tetragonal WSi2 (110) grown on rhombohedral Tl2O (0001) was studied in ML-r2SCAN+rVV10 (remark: this method failed a lab check), where its ideal work of separation equals 1.0 J/m^2.

monolayer ZrS3 on Mo(111) was studied in ML-r2SCAN+rVV10, where its unrelaxed W_sep equals 5.2 J/m^2.

amorphous Si12As12Se76 was studied in ML-r2SCAN+D3 (remark: a learned potential made the glass), where its estimated E_g (without band tails) equals 1.8 eV.

Within ML-HSE, the (101) surface plane of ZnSiAs2 in I-42d (from the bulk band edges) is found to have an ionization energy of 5.0 eV.